Crystal  Functional  Remark  Result
R-3m AgInO2(01-12) on F-43m GaAs(110)  ML-r2SCAN+rVV10 with HSE06 band edges  -  barrier height for holes going from AgInO2 to GaAs -1.43 eV
amorphous Ge15Se52Te33  ML-r2SCAN+rVV10  a learned potential made the glass  volumetric mass density 4.78 g/cm3